Approximate values from a learned model for materials that may not exist

## BeO (10-10) grown on WSe2 (0001)
ML-r2SCAN+rVV10 results
remark: this method failed a lab check
work of separation: 0.36 J/m²

## amorphous Si37Al36Y27 oxide
ML-r2SCAN+rVV10 results
remark: a learned potential made the glass
Young's modulus: 100 GPa

## AuPd4Sc5 (P4/mmm)
ML-DFT-r2SCAN results
shear modulus: 39.7 GPa

## In2AlScF12 (P21/m)
ML-DFT-r2SCAN results
electron effective mass: 0.67 m_e

## In0.1875Ga0.8125As0.6875Sb0.3125–In0.5Al0.5As0.5P0.5 heterointerface, pseudomorphic on In0.625Ga0.375Sb(001)
ML-HSE06 + SOC results
remark: this method failed a lab check
hole barrier from the first layer into the second: 0.53 eV

## Mg11Bi2Sn2Tl2F34 (P-1)
ML-DFT-r2SCAN results
bulk modulus: 59 GPa

## Co3NiSe8 (C2/m)
ML-r2SCAN+rVV10 results
formation energy: -0.30 eV/atom

## Ta2NbC3 (Immm), (101) surface
ML-DFT-r2SCAN results
surface energy: 2.67 J/m2

## monolayer TiS3 on W(111)
ML-r2SCAN+rVV10 with HSE06 band edges results
remark: this method failed a lab check
electron barrier: 0.06 eV

## Sb2SSe2 homobilayer
ML-r2SCAN+rVV10 results
remark: this method failed a lab check
work of separation: 0.300 J/m²

## diamond (110) with a Zr5Ge3 overlayer
ML-r2SCAN with HSE06 band edges results
remark: this method failed a lab check
electron barrier: 4.27 eV

## Sc2In2MnS6 (C2/m), (001) slab, from the bulk band edges
ML-DFT-HSE06 results
ionization potential: 4.65 eV

## LiGeCl3 (R3c)
ML-r2SCAN+rVV10 results
shear modulus: 7.0 GPa

## Mg3AcP3 (R-3)
ML-r2SCAN+rVV10 results
shear modulus: 40.1 GPa

## Ga4ZnN5 (I-4)
ML-DFT-r2SCAN results
estimated band gap: 0.00 eV

## Rb4BiGaI10O30 (C2)
ML-DFT-r2SCAN results
electronic permittivity by r2SCAN: 3.57